Learned estimates of DFT results for known or invented materials (not simulated directly)

BaCsAuSnS$_4$ (space group C2)
functional: ML-hybrid DFT (HSE06)
optical dielectric constant: 4.6

Dy$_2$Sn$_2$PbCl$_2$O$_7$ (space group R$\bar{3}$)
functional: ML-r2SCAN and r2SCAN+rVV10
optical dielectric constant: 4.0

PbPo$_2$O$_2$(BO$_3$)$_2$ (space group R$\bar{3}$m)
functional: ML-DFT (r2SCAN)
optical dielectric constant: 5.1

Mg$_3$FeZr$_2$O$_8$ (space group P$\bar{1}$)
functional: ML-HSE06, on the structure from r2SCAN+U
optical dielectric constant: 3.7

Ra$_2$CaIn$_2$O$_6$ (space group I4/mmm)
functional: ML-hybrid DFT (HSE06)
optical dielectric constant: 4.0

AsOF (space group Pnma)
functional: ML-hybrid DFT (HSE06)
optical dielectric constant: 2.9

FeTe$_2$ (iron ditelluride) (space group Pnnm)
functional: ML-DFT (r2SCAN)
optical dielectric constant: 20

CoGe$_2$SeS$_5$ (space group P$\bar{1}$)
functional: ML-r2SCAN and r2SCAN+rVV10
optical dielectric constant: 7.1